These calculated values have been blurred a little, so none is exact

According to approximate HSE06, Sn replacing a Hf atom paired with an O interstitial in baddeleyite-type HfO2 has a transition level below conduction band (+2/+1) of 4.5 eV.